Rough figures, taken from calculations and perturbed at random

Calculations on a P(N)-V(N) pair in GaN with approximate HSE yield a (3+/+) transition level above the valence band of 0.3 eV.
Calculations on N on O's site next to Y on Hf's site in monoclinic HfO2 (P21/c) with approximate HSE (remark: the host may rearrange around N_O–Y_Hf(+2)) yield a (3+/2+) triple donor level above the valence band of 0.85 eV.
Calculations on a C(O)-Hᵢ pair in monoclinic ZrO₂ with approximate HSE yield a (+/−) transition level above the valence band of 2.66 eV.